Provenance: each value below was estimated by a machine-learned model emulating the named method, and none was calculated or measured. Some random noise has been added.

Within ML-predicted HSE06, the defect binding energy (pair and separate parts all uncharged, positive means bound) for a pair of adjacent defects in SiGe (F-43m) comprising the Al interstitial and interstitial Ta comes to 1.2 eV.
Entry for the Mo_i defect in the first coordination shell of a single Au interstitial in germanium: ML-predicted HSE06 binding energy (separated minus paired, all defects neutral) = 0.5 eV.
In ML-predicted HSE06, the association energy (energy released on pairing, with all species neutral) associated with Si at a site normally held by W and N on the S sublattice in adjacent positions in the monolayer WS2 lattice is 1.0 eV.
In ML-predicted r2SCAN, the relaxed work of adhesion associated with FeSi-type CoSi(110) covered first with an amount of H equivalent to 0.22 ML and then with CuZn(110) (remark: not checked against measurements) is 1.9 J/m².
With the ML-predicted r2SCAN functional, the relaxed separation work (lower of the values for leaving the impurity on the film or on the substrate) for the In(101)/C49-type ZrSi2(001) junction incorporating 7.3 atoms of B per square nanometre (remark: not checked against measurements) works out to about 1.0 J/m2.
We consider the H interstitial at the interface between ScGe and Si(001) (remark: an idealized interface), for which the ML-predicted r2SCAN segregation energy per dopant atom is about -1.87 eV.
When Ca(001) bonded to aluminium diboride-type ScB2(10-11) with 11.9 O atoms per square nanometre in between (remark: not checked against measurements) is treated with ML-predicted r2SCAN, the relaxed work of adhesion is about 0.6 J/m².
Within ML-predicted HSE06, the attachment energy (one extra neutral interstitial joining a neutral cluster, positive if bound) for Si containing an interstitial Ru atom attached to a monovacancy with two B substituted in its first shell comes to 4.1 eV.
The interstitial-to-cluster binding energy obtained with ML-predicted HSE06 for the Cr_i defect attached to a vacancy whose nearest neighbours include two Te in Ge (remark: all defects neutral) is about 1.87 eV.
We consider Te substituting for O and Co at an interstitial site on neighbouring sites in rutile GeO2 (remark: all defects neutral), for which the ML-predicted HSE06 binding energy is about -0.72 eV.
The pair binding energy (energy of the isolated neutral defects minus that of the neutral pair) for the nearest-neighbour configuration of interstitial Zn and an interstitial Cr atom in C, according to ML-predicted HSE06, is about 4.5 eV.
Note on a single Cu interstitial located at the Si(001)/ScIn3 boundary (remark: an idealized interface): segregation energy (minimum dopant energy over interface sites minus its energy within the semiconductor) with ML-predicted r2SCAN is -1.12 eV.
Entry for cubic BN with the Ge_B substitutional defect sitting right next to one F atom in an interstitial position (remark: all defects neutral): ML-predicted HSE06 binding energy = about 3.51 eV.
Within the ML-predicted HSE06 approximation, the total binding energy (neutral cluster relative to all its separate neutral parts, positive if bound) for a dopant-vacancy complex of composition Mg3AsV in Si takes the value about 6.5 eV.
Turning to Sb on the Sn sublattice paired with H occupying one O site at nearest-neighbour distance in SnO, the ML-predicted HSE06 pair stabilization energy (energy saved by combining two neutral defects into a neutral complex) amounts to 0.20 eV.
For the pair binding energy (energy of the isolated neutral defects minus that of the neutral pair) of the Na interstitial next to a single Li interstitial in Cu2O, ML-predicted HSE06 yields 1.4 eV.
Going by ML-predicted r2SCAN, the relaxed adhesion energy (work per area to split the interface, minimized over which surface keeps the impurity) for Rh(111) in contact with LiTaO3(10-10) (lithium niobate structure) across an interface containing F at a dose of 7.1e14 cm^-2 (remark: not checked against measurements) should be 1.4 J/m².
For Au(001) deposited over 9.1 atoms/nm² of H on NaCl(110) (rock salt structure) (remark: not checked against measurements), the work of separation after relaxation at the ML-predicted r2SCAN level of theory is about 0.0 J/m².
